Machine-learning estimates (not calculations):

Task: estimate the ML-HSE06 on a learned potential's paths result for yttrium vacancy (V_Y) diffusion in YTaO4 (space group P2/c) (ion charge: 3, path: the easiest).
Answer: E_m 2.51 eV

Task: estimate the ML-r²SCAN on a learned potential's paths result for radium vacancy (V_Ra) diffusion in Ra2ZrGeO6 (space group Fm-3m) (ion charge: 2, path: the easiest).
Answer: E_m 4.09 eV

Q: What does ML-r²SCAN+rVV10 on a learned potential's paths give for potassium vacancy (V_K) diffusion in KP3 (space group R3) (ion charge: 3, path: the easiest)?
A: The E_m is 0.40 eV.

Q: What does ML-r²SCAN+rVV10 on a learned potential's paths give for Te migration by the interstitial mechanism in Be32NiTe32 (space group R3m) (path: the easiest)?
A: The E_m is 0.41 eV.

Task: estimate the ML-r²SCAN on a learned potential's paths result for aluminum interstitial migration in Ga2Al3 (space group P-3m1) (path: the easiest).
Answer: E_m 0.23 eV

Q: What does ML-HSE06 on a learned potential's paths give for aluminum interstitial migration in In7AlAs8 (space group F-43m) (ion charge: 2, path: the easiest)?
A: The E_m is 1.27 eV.

Task: estimate the ML-HSE06 on a learned potential's paths result for aluminum interstitial migration in GaAlO3 (space group R32) (ion charge: 2, path: the easiest).
Answer: E_m 1.76 eV

Q: What does ML-r²SCAN on a learned potential's paths give for Al migration by the vacancy mechanism in Sc3AlRu2 (space group P63/mmc) (path: the easiest)?
A: The E_m is 1.35 eV.

Task: estimate the ML-r²SCAN on a learned potential's paths result for Ba migration by the vacancy mechanism in Ba4SnO6 (space group R-3c) (charge: 2, path: the easiest).
Answer: E_m 1.41 eV

Task: estimate the ML-r²SCAN+rVV10 on a learned potential's paths result for barium vacancy (V_Ba) diffusion in Ba3PbS5 (space group Pnma) (ion charge: 2, path: the easiest).
Answer: E_m 0.93 eV

Task: estimate the ML-HSE06 on a learned potential's paths result for zinc interstitial migration in Zn4S3Se (space group P-43m) (ion charge: 2, path: the easiest).
Answer: E_m 0.66 eV

Task: estimate the ML-r²SCAN on a learned potential's paths result for barium vacancy (v_Ba) diffusion in BaV2O6 (space group C222_1) (ion charge: 2, path: the easiest).
Answer: E_m 1.68 eV

Q: What does ML-r²SCAN on a learned potential's paths give for calcium interstitial migration in CaPt (space group Pm-3m) (path: the easiest)?
A: The E_m is 0.30 eV.

Q: What does ML-r²SCAN on a learned potential's paths give for tungsten vacancy (V_W) diffusion in WMo8 (space group I4/mmm) (path: the easiest)?
A: The E_m is 2.28 eV.

Task: estimate the ML-r²SCAN on a learned potential's paths result for platinum vacancy (V_Pt) diffusion in Hf3Pd5Pt3 (space group Fm-3m) (path: the easiest).
Answer: E_m 2.07 eV

Q: What does ML-r²SCAN on a learned potential's paths give for lead vacancy (V_Pb) diffusion in Cs6Pb6Ti4Si2O21 (space group P-31m) (ion charge: 2, path: the easiest)?
A: The E_m is 1.60 eV.